Surrogate-model predictions

1. 4H-SiC, nearest-neighbour configuration of an interstitial Cr atom and F at an interstitial site: ML-predicted HSE06 binding energy (positive if they attract) (Cr_i(0) + F_i(-1) → Cr_i–F_i(-1)) 0.64 eV
2. orthorhombic Si2N2O, nearest-neighbor pair of indium substituting for silicon and a Ga_O substitution: ML-HSE06 binding energy of the pair in charge state -1 0.47 eV
3. zinc-blende CdTe, one Ti atom in place of a host Cd atom paired with the Fe_i defect at nearest-neighbour distance: ML-estimated HSE06 charge-conserving binding energy for Ti_Cd(+1) + Fe_i(+1) → Ti_Cd–Fe_i(+2) 0.12 eV
4. CuAu-I ordered InGaAs2 in P-4m2, substitutional rhenium on the gallium sublattice beside a Ba_In substitution, an ordered alloy: ML-HSE06 E_B (neutral) 0.72 eV
5. wurtzite GaN in P63mc, zirconium on the gallium site next to a H_i interstitial: ML-HSE06 E_B (neutral) 1.94 eV
6. wurtzite AlN, vacancy of N next to interstitial Cl: ML-estimated HSE06 binding energy (positive if they attract) (between neutral defects) 3.43 eV
7. θ-Al2O3, 1NN complex of one Sc atom in place of a host Al atom with C at a site normally held by O: surrogate HSE06 stabilization energy of the pair in C_O(0) + Sc_Al(0) → C_O–Sc_Al(0) -0.11 eV
8. monoclinic HfO2, nearest-neighbor pair of an extra, interstitial N atom and a Li atom occupying a Hf site: ML-HSE06 neutral binding energy 5.15 eV